Values estimated by a neural network for real and hypothetical materials (not simulated directly).

Q: What does ML-r²SCAN give for Mn4IrRh3 (C2/m)?
A: The μ_0M_s is 0.01 T.

Task: estimate the ML-r²SCAN result for Mn<sub>2</sub>NbBi<sub>3</sub> (C2/m).
Answer: μ_0M_s 0.57 T

Task: estimate the ML-r²SCAN result for Mg<sub>3</sub>Cu (I4/mmm).
Answer: μ_0M_s 0.03 T

Q: What does ML-r²SCAN give for La3TiMn3V (R3m)?
A: The μ_0M_s is 0.06 T.